Approximate values from a learned model (not first-principles results).

| crystal | symmetry | theory | remark | top zone-centre optical mode [1/cm] |
|---|---|---|---|---|
| In4 S9 Sb2 | No. 165 | ML-DFT (r2SCAN) | without LO-TO splitting | 313 |
| KMnI3 (potassium manganese iodide) | No. 194 | ML-r²SCAN+U+rVV10 | without LO-TO splitting | 187 |
| CuZn2GaSe4 (copper zinc gallium selenide) | No. 121 | ML-r²SCAN+rVV10 | without LO-TO splitting | 245 |
| C2H10O3S | No. 14 | ML-DFT (r2SCAN) | without LO-TO splitting | 3456 |